Learned estimates of DFT results for known or invented materials (not calculations):

bilayer CdC4N2H4Cl2
functional: ML-r2SCAN+rVV10
remark: this method failed a lab check
interfacial work of separation: 0.323 J/m^2

bilayer IrOI2
functional: ML-r2SCAN+rVV10
remark: this method failed a lab check
interfacial work of separation: 0.298 J/m^2

Pd2SbNi2 bilayer
functional: ML-r2SCAN+rVV10
remark: this method failed a lab check
interfacial work of separation: 0.501 J/m^2

Ti5P2Te4 bilayer
functional: ML-r2SCAN+rVV10
remark: this method failed a lab check
interfacial work of separation: 0.379 J/m^2